Estimates, from a fitted model

# ML-estimated enthalpy of formation from the elements [eV/atom]
BePt (#198), -0.69
Ca2FeO3, -2.66
DyF4Na, -4.00
Cl21Cs13Hg4, -1.83
NaNbS3, -1.14
Li1.85Ni0.15Pt, -0.47
As3Nb2 (#12), -0.62
F4Fe, -2.03
As5Os12, 0.07
F3LiZn (#62), -2.86
B4.222C0.8Al0.2 (#166), -0.13
C2Nb, -0.34
Ni13Si5 (#12), -0.47
BaCeFeN3, -1.15
SnCrZnO4F, -2.18
Be5Ir, -0.42